Output of a DFT surrogate.

Q: What does ML-RPBE give for a (010) slab of monoclinic C21Ga24TiZr2 in Pc, No. 7?
A: The ΔE_H (RPBE) is -0.82 eV.

Q: What does an ML model of the study of adsorption in HSE06 (starting from r2SCAN+rVV10's structures) give for a (-111) slab of triclinic Br12Fe5Li in P-1, No. 2?
A: The DFT-HSE06 adsorption energy of atomic oxygen is 2.32 eV.

Task: estimate the ML model of the study of adsorption in HSE06 (starting from r2SCAN's structures) result for a (011) slab of orthorhombic NiSi (nickel monosilicide) in Pnma, No. 62.
Answer: adsorption energy E_ads of H2O calculated with the HSE06 hybrid functional -0.71 eV

Task: estimate the ML-r2SCAN result for a (11-20) slab of hexagonal Ag3BiO4 in P63/mmc, No. 194.
Answer: DFT-r2SCAN adsorption energy of atomic hydrogen -1.42 eV

Task: estimate the ML-RPBE result for the (010) surface of Ac4SiTe3 in Cmmm.
Answer: ΔE_S (RPBE) -2.00 eV

Q: What does ML-r2SCAN give for a (010) slab of orthorhombic Gd5Ir8Sc5Si20 in Amm2, No. 38?
A: The DFT-r2SCAN adsorption energy of atomic fluorine is -2.34 eV.

Task: estimate the ML model of the study of adsorption in HSE06 (starting from r2SCAN's structures) result for a (11-21) slab of hexagonal CoGaHf in P-62m, No. 189.
Answer: adsorption energy E_ads of OH calculated with the HSE06 hybrid functional -1.75 eV

Task: estimate the ML-RPBE result for a (113) slab of tetragonal Co5GeSi in P4/mmm, No. 123.
Answer: ΔE_N (RPBE) -0.42 eV

Q: What does ML-r2SCAN give for a (0001) slab of rhombohedral BiCZr2 in R3m, No. 160?
A: The DFT-r2SCAN adsorption energy of atomic nitrogen is -2.17 eV.

Task: estimate the ML-r2SCAN result for a (21-30) slab of hexagonal Co6Si6Ti in P6/mmm, No. 191.
Answer: DFT-r2SCAN adsorption energy of atomic chlorine -1.98 eV

Task: estimate the ML-RPBE result for a (10-11) slab of hexagonal Ca (calcium) in P63/mmc, No. 194.
Answer: ΔE_H (RPBE) -0.67 eV

Q: What does ML-RPBE give for a (10-17) slab of rhombohedral In3N4Zn3 in R3m, No. 160?
A: The ΔE_Cl (RPBE) is -0.95 eV.

Q: What does ML-RPBE give for a (012) slab of orthorhombic NiPd6Se4 in P21212, No. 18?
A: The ΔE_C (RPBE) is 2.99 eV.

Task: estimate the ML model of the study of adsorption in HSE06 (starting from r2SCAN's structures) result for a (010) slab of orthorhombic BrErSn2 in Cmcm, No. 63.
Answer: DFT-HSE06 adsorption energy of atomic oxygen 0.18 eV

Task: estimate the ML model of the study of adsorption in HSE06+D4 (starting from r2SCAN's structures) result for a (100) slab of orthorhombic GeMoZr in Pnma, No. 62.
Answer: adsorption energy E_ads of CO calculated using HSE06 with the D4 dispersion correction -2.86 eV

Task: estimate the ML-RPBE result for the (11-20) surface of Cr3Co3Ag2 in R3m.
Answer: ΔE_N (RPBE) -1.12 eV

Q: What does an ML model of the study of adsorption in HSE06+D4 (starting from r2SCAN's structures) give for a (310) slab of orthorhombic Bi2O5Pt in Cmc21, No. 36?
A: The hydrogen adsorption energy E_ads at the HSE06-D4 level is -1.76 eV.

Task: estimate the ML model of the study of adsorption in HSE06+D4 (starting from r2SCAN's structures) result for a (111) slab of cubic Co2OZr4 in Fd-3m, No. 227.
Answer: adsorption energy E_ads of OH calculated using HSE06 with the D4 dispersion correction -2.51 eV

Task: estimate the ML model of the study of adsorption in HSE06 (starting from r2SCAN's structures) result for a (0001) slab of trigonal N4TiZr2 in P-3m1, No. 164.
Answer: adsorption energy E_ads of OH calculated with the HSE06 hybrid functional 1.14 eV

Task: estimate the ML model of the study of adsorption in HSE06 (starting from r2SCAN+rVV10's structures) result for a (010) slab of orthorhombic Ge3Se2Te in Cmc21, No. 36.
Answer: DFT-HSE06 adsorption energy of atomic oxygen 1.34 eV

Q: What does an ML model of the study of adsorption in HSE06 (starting from r2SCAN's structures) give for a (001) slab of monoclinic Bi4Pt2SbY2Zr10 in P2/m, No. 10?
A: The DFT-HSE06 adsorption energy of atomic hydrogen is -0.97 eV.

Task: estimate the ML model of the study of adsorption in HSE06 (starting from r2SCAN's structures) result for a (010) slab of monoclinic Ag3AuHg in P21/m, No. 11.
Answer: DFT-HSE06 adsorption energy of atomic chlorine -0.48 eV

Q: What does ML-RPBE give for a (110) slab of cubic CuIn6MnRh5Sn4 in Fm-3m, No. 225?
A: The ΔE_O (RPBE) is 0.33 eV.

Q: What does ML-BEEF-vdW, on RPBE's structures give for a (10-10) slab of trigonal C2TaZr2 in P-3m1, No. 164?
A: The adsorption energy ΔE_H calculated with the BEEF-vdW functional is -1.15 eV.

Q: What does an ML model of the study of adsorption in HSE06+D4 (starting from r2SCAN's structures) give for a (112) slab of tetragonal AuMn2Ti3 in P4/mmm, No. 123?
A: The oxygen adsorption energy E_ads at the HSE06-D4 level is -2.86 eV.

Task: estimate the ML-RPBE result for a (010) slab of orthorhombic Ge2HfZr3 in Fmm2, No. 42.
Answer: energy of adsorption of CH3 (GGA-RPBE) -0.08 eV

Task: estimate the ML model of the study of adsorption in HSE06 (starting from r2SCAN's structures) result for a (102) slab of tetragonal In2MgN4Sn in I-42m, No. 121.
Answer: DFT-HSE06 adsorption energy of atomic oxygen 1.66 eV

Q: What does ML-r2SCAN give for the (10-11) surface of La3Ga2 in R-3?
A: The DFT-r2SCAN adsorption energy of atomic oxygen is -3.32 eV.

Q: What does ML-r2SCAN give for a (001) slab of orthorhombic CuLa2Ni2 in Immm, No. 71?
A: The r2SCAN-calculated adsorption energy E_ads for H2O is -0.74 eV.

Task: estimate the ML-BEEF-vdW, on RPBE's structures result for a (110) slab of cubic CdCr4CuS8 in F-43m, No. 216.
Answer: adsorption energy ΔE_N calculated with the BEEF-vdW functional 1.06 eV

Q: What does ML-RPBE give for the (110) surface of Cd2LaFe2AlO8 in Pm?
A: The ΔE_O (RPBE) is 1.84 eV.

Q: What does ML-RPBE give for a (11-20) slab of rhombohedral Se24Ta7Zr in R3m, No. 160?
A: The energy of adsorption of CO (GGA-RPBE) is -0.71 eV.